Machine-learning estimates, not calculations

Formula  Symmetry  Case  Functional  Remark  (0/+1) charge transition level above the VBM [eV]
HfO2  Pca21  B on Hf's site next to Sc on Hf's site  estimated HSE  shallow levels aren't counted  0.85